## SrRh6Zn3As (space group P-6m2)
ML-DFT (r2SCAN) results
estimated band gap: 0.00 eV